ML-r2SCAN+rVV10 gives cubic ScAl₃(100) on top of tetragonal Zn₃P₂(001) (remark: this method failed a lab check) a work of separation W_sep of 1.5 J m-2.

ML-r2SCAN+rVV10 gives orthorhombic Ag₃Sn(100) on top of tetragonal Ag₂BaGeS₄(110) (remark: this method failed a lab check) a work of separation W_sep of 0.8 J m-2.

ML-r2SCAN+rVV10 gives monoclinic Ni₃Sn₄(001) on top of tetragonal KAlF₄(001) (remark: this method failed a lab check) a work of separation W_sep of 0.2 J m-2.

ML-r2SCAN+rVV10 predicts that tetragonal TiSb₂(101) on top of α-GaF₃(011̄2) (remark: this method failed a lab check) has a work of separation W_sep of 1.0 J m-2.

ML-r2SCAN+rVV10 predicts that orthorhombic ZnAs(100) on top of rhombohedral ZnTiO₃(0001) (remark: this method failed a lab check) has a work of separation W_sep of 0.7 J m-2.

ML-r2SCAN+rVV10 gives orthorhombic LaRh(010) on top of tetragonal MnAl(001) (remark: this method failed a lab check) a work of separation W_sep of 2.3 J m-2.

ML-r2SCAN+rVV10 predicts that hexagonal CdSe(101̄0) on top of rhombohedral Sb₂TeSe₂(0001) (remark: this method failed a lab check) has a work of separation W_sep of 0.3 J m-2.

ML-r2SCAN+rVV10 gives face-centered cubic Pt(100) on top of rhombohedral RbYS₂(0001) (remark: this method failed a lab check) a work of separation W_sep of 0.6 J m-2.